# Values estimated by a neural network for possibly hypothetical materials

According to ML-r2SCAN+rVV10 with HSE06 band edges, a native Sb interstitial (Sbᵢ) in AlSbSe₄ (space group I222) (defect formation energy minimized over growth conditions) (remark: further charges may be stable) has an energy of defect formation with the Fermi level at the gap centre of 1.20 eV.
At the ML-r2SCAN with HSE06 band edges level, Si replacing Sc (Si_Sc) in orthorhombic perovskite YScO₃ (defect formation energy minimized over growth conditions) (remark: further charges may be stable) shows an energy of defect formation with the Fermi level at the gap centre of 0.16 eV.
At the ML model of the study of a defect (r2SCAN, against HSE06's band edges) level, O vacancy in Li2MoO4 (space group I-42d) (remark: further charges may be stable) shows a defect formation enthalpy at mid-gap EF under the growth conditions most favourable to the defect of 1.79 eV.
At the ML-r2SCAN with HSE06 band edges level, N replacing O (N_O) in MgSb₂O₄ (space group P4₂/mbc) (defect formation energy minimized over growth conditions) (remark: further charges may be stable) shows an energy of defect formation with the Fermi level at the gap centre of 2.57 eV.